Machine-learning estimates, not calculations

Zn(0001) in contact with Sr-terminated SrHfO3(010) by surrogate r2SCAN+rVV10 (remark: this method failed a lab check: a work of adhesion's change between two substrates) => separation work 0.94 J/m^2
Ca(001) in contact with Mo2N(001) by surrogate r2SCAN+rVV10 (remark: this method has passed no lab check, and failed one on pairs that react) => separation work 1.76 J/m^2